a-Si₀.₆₆Al₀.₂₈Ti₀.₀₆Ox by ML-HSE06 (remark: a learned potential made the glass) → estimated electronic gap counting tail states 4.73 eV
ZnHfN₂ (R-3m, no. 166) by ML-r2SCAN → high-frequency dielectric constant 8.1
NbVO₄F₂ (P-1, no. 2) by ML-r2SCAN+rVV10 → bulk elastic modulus 42.0 GPa
Ca₂GeO₄(101) (Pnma) on a MgSe(100) (Fm-3m) substrate by ML-r2SCAN+rVV10 (remark: this method failed a lab check) → work of separation per unit area 0.90 J/m2